Estimates for ideal, clean interfaces

estimated r²SCAN+rVV10 run on Pd₂Si(101̄0) with a LaSe(100) overlayer finished: work of separation = 2 J/m²
estimated r²SCAN+rVV10 run on Pd₃P₂S₈(0001) with a NiMnSb(111) overlayer (remark: this method failed a lab check: work of separation) finished: work of separation = 1.9 J/m²
estimated r²SCAN+rVV10 run on TiAl(001) with a Ti₃SiC₂(101̄2) overlayer finished: work of separation = 4.2 J/m²
estimated r²SCAN+rVV10 run on Pbcn Mo2C(101) on P63/mmc Ru2B3(10-12) finished: work of separation = 4.9 J/m²